Crystal  Symmetry  Functional  Remark  Result
Tl₃MgTc₂O₆  P1̄  ML-r²SCAN  -  CBM effective mass 1.14 m_e
amorphous Ni46Ir21P23Ta10  -  ML-r²SCAN  a learned potential made the glass  ρ 12.24 g/cm3
HfGeO₄ (001) covered by Cr (110)  -  ML-r²SCAN+rVV10 with HSE06 band edges  -  electron barrier height 1.86 eV
CaBiO₂(NO₃)  P6̄2m  ML-r²SCAN+rVV10  -  hole effective mass 2.09 m_e